crystal  space group  theory  imaginary part of the interband dielectric function at 3 eV
orthorhombic Sc3In2GeSi  Imm2, orthorhombic  ML-r2SCAN  14.8
MnRh4Zn3  Pmmm  ML-r2SCAN  13.9
hexagonal hafnium platinum arsenide (Hf2PtAs)  P6_3/mmc, hexagonal  ML-r2SCAN  12.5
tetragonal intermetallic CaY5Mg4  P4/mmm, tetragonal  ML-r2SCAN  8.0